According to ML-r²SCAN+rVV10, amorphous Ge21Sb15Se64 (remark: a learned potential made the glass) has a Young's modulus of elasticity of 16.4 GPa.
At the ML-r²SCAN+rVV10 level, amorphous Sb$_{14}$Sn$_{82}$Te$_4$ (remark: a learned potential made the glass) shows a Young's modulus of elasticity of 43.9 GPa.
According to ML-r²SCAN+rVV10, amorphous 80Y$_2$O$_3$-20Li$_2$O (mol%) (remark: a learned potential made the glass) has a Young's modulus of elasticity of 103 GPa.
At the ML-r²SCAN+rVV10 level, amorphous 35.1Al$_2$O$_3$-41.8ZrO$_2$-14.2La$_2$O$_3$-9SiO$_2$ (mol%) (remark: a learned potential made the glass) shows a Young's modulus of elasticity of 116 GPa.